Calculated results with some random noise added

When C on O's site next to Ta on Hf's site in HfO2 (Pca21) is calculated with approximate hybrid DFT (HSE06), the ε(3+/-) − E_v is 2.71 eV.